ML estimates for materials that may not exist.

[an ML model of a learned potential] amorphous Si71Hf21La8 oxide: mass density (ρ) = 3.37 g/cc
[an ML model of a learned potential] non-crystalline 94.2SiO2·3.7Ta2O5·2.1La2O3: mass density (ρ) = 2.67 g/cc